Estimates, from a fitted model

For each compound: ML-estimated bulk modulus [gigapascals]; ML-estimated average volume per atom [Å³]; ML-estimated Debye temperature θ_D [K]
SiSn3O8 216 11.05 590
Mg0.8Zn0.2H2O2 46.6 8.23 550
SrSm2Ga2O7 159 12.46 500
W0.7Nb0.3 270 16.49 350
Na24As136 21.1 25.4 190
BrFZn 32.4 19.86 220
AuNi3 180 12.41 320
orthorhombic dysprosium indate 168 13.31 420
In7S10 61 23.3 240
Sr3Sb1.7Rh0.3 36.5 34.6 210
Yb2P 52 26.2 220
ZnNiF4 108 11.29 430
GdCrS3 100 18.52 360
PbRuO2Br 59 17.82 200
AgF4Mn 47.9 13.38 250
Mn14H8N2O3 106 9.49 480
TiZrInN 158 15.64 430
Fe2CuSe3 38.3 21.0 220
Li2Ta2BiO7 (#139) 113 11.79 410
CrIO 30.2 20.4 240
CeOsGe 93 20.6 230
CaClO 32.1 19.36 300
Co1.21Cr0.79O3 130 10.98 450
Sr2CaTl2(CuS4)2 47.2 23.0 240